Surrogate-model predictions

ML-r2SCAN predicts that SrMg2Ga4 in C2/c has an elastic modulus c44 of 35.0 GPa.
ML-HSE06 gives Rb2BaBeI6 in Cmc21, No. 36 a predicted direct gap E_g^dir of 4.55 eV.